ML estimates for possibly hypothetical materials:

Within ML-r²SCAN and r²SCAN+rVV10, triclinic Hg2P2S3Se3 (#1) is found to have a static dielectric constant ε0 of 14.2.
Within ML-r²SCAN+rVV10, cubic GaNaSe2 (#227) is found to have a static dielectric constant ε0 of 20.9.